Estimates for ideal, clean interfaces

I4/mmm Ba2ZrO4(110) on P2/c YTaO4(001) | ML-estimated r²SCAN+rVV10 | work of separation: 1.64 J m-2
Pbcn W2C(101) on Pm-3m ScAl3(110) | ML-estimated r²SCAN+rVV10 | work of separation: 4.11 J m-2
cubic CuI (111)B grown on cubic SrCl2 (111) | ML-estimated r²SCAN+rVV10 | work of separation: 0.2 J m-2
I4/mmm ZrH2(112) on Fm-3m ScS(100) | ML-estimated r²SCAN+rVV10 | work of separation: 1.24 J m-2
TiAl(101) on VN(001) (rock salt structure) | ML-estimated r²SCAN+rVV10 (remark: this method has passed no lab check, and failed one on pairs that react) | work of separation: 2.48 J m-2
Pmn21 WTe2(001) on P63/mmc Re(0001) | ML-estimated r²SCAN+rVV10 | work of separation: 1.64 J m-2
Fm-3m NdSe(100) on Fm-3m Au(111) | ML-estimated r²SCAN+rVV10 | work of separation: 1.89 J m-2
P-3m1 PdTe2(0001) on Fm-3m ZrO2(111) | ML-estimated r²SCAN+rVV10 (remark: this method failed a lab check: work of separation) | work of separation: 0.34 J m-2
orthorhombic Zr3AlN (001) grown on cubic ZnSe (100) | ML-estimated r²SCAN+rVV10 (remark: this method failed a lab check: work of separation) | work of separation: 1.98 J m-2
orthorhombic CaAg (001) grown on cubic GaP (110) | ML-estimated r²SCAN+rVV10 (remark: this method failed a lab check: work of separation) | work of separation: 1.69 J m-2
Cmc21 Sr2Nb2O7(010) on F-43m GaP(100) | ML-estimated r²SCAN+rVV10 | work of separation: 0.61 J m-2
R-3m As(0001) on Im-3m Fe(100) | ML-estimated r²SCAN+rVV10 | work of separation: 2.07 J m-2
orthorhombic YGe (111) grown on fcc Cu (100) | ML-estimated r²SCAN+rVV10 | work of separation: 2.39 J m-2
tetragonal Hf2Ge (112) grown on fcc Ni (111) | ML-estimated r²SCAN+rVV10 | work of separation: 3.89 J m-2
La(001) on MoSi-ended Mo3Si(001) (A15 structure) | ML-estimated r²SCAN+rVV10 (remark: this method has passed no lab check, and failed one on pairs that react) | work of separation: 2.93 J m-2
film of Ni (001) on FeB-type TiSi (210) | ML-estimated r²SCAN+rVV10 (remark: this method has passed no lab check, and failed one on pairs that react) | work of separation: 4.59 J m-2
hexagonal Ru (0001) grown on hexagonal HfB2 (11-20) | ML-estimated r²SCAN+rVV10 | work of separation: 4.89 J m-2
P42/mnm MoO2(100) on I4/mmm TiAl3(112) | ML-estimated r²SCAN+rVV10 | work of separation: 2.65 J m-2
CsCl-type TmTl (100) grown on tetragonal Ir3Si (001) | ML-estimated r²SCAN+rVV10 | work of separation: 4.62 J m-2
cubic ScAl3 (100) grown on orthorhombic Te2SO7 (010) | ML-estimated r²SCAN+rVV10 (remark: this method failed a lab check: work of separation) | work of separation: 0.87 J m-2
hexagonal BaAgSb (0001) grown on cubic CdF2 (111) | ML-estimated r²SCAN+rVV10 | work of separation: 0.6 J m-2
rhombohedral Bi3Se4 (0001) grown on orthorhombic Cu2GeTe3 (101) | ML-estimated r²SCAN+rVV10 | work of separation: 0.55 J m-2
trigonal Ag2F (10-10) grown on tetragonal TaO2 (101) | ML-estimated r²SCAN+rVV10 | work of separation: 2.01 J m-2
Fd-3m Si(110) on P4/nmm NdSF(001) | ML-estimated r²SCAN+rVV10 | work of separation: 1.08 J m-2
hexagonal Ti2AlC (0001) grown on C15 LuIr2 (110) | ML-estimated r²SCAN+rVV10 | work of separation: 5.03 J m-2
cubic Laves phase PrPt2 (111) grown on trigonal SiO2 (10-10) | ML-estimated r²SCAN+rVV10 (remark: this method failed a lab check: work of separation) | work of separation: 3.3 J m-2
hexagonal Ru2B3 (10-12) grown on rhombohedral MoB2 (10-11) | ML-estimated r²SCAN+rVV10 | work of separation: 5.11 J m-2
orthorhombic Cu2SnTe3 (010) grown on bcc Ta (100) | ML-estimated r²SCAN+rVV10 | work of separation: 2.89 J m-2
tetragonal Sn (100) grown on β′-NbRu (101) | ML-estimated r²SCAN+rVV10 | work of separation: 2.95 J m-2
cubic PbSe (110) grown on rhombohedral Ba2BiSbO6 (10-14) | ML-estimated r²SCAN+rVV10 | work of separation: 0.59 J m-2
rhombohedral KNdTe2 (10-11) grown on InSe (0001) (P63/mmc) | ML-estimated r²SCAN+rVV10 | work of separation: 0.19 J m-2
hexagonal C (0001) grown on orthorhombic GeF2 (011) | ML-estimated r²SCAN+rVV10 (remark: this method failed a lab check: work of separation) | work of separation: 0.21 J m-2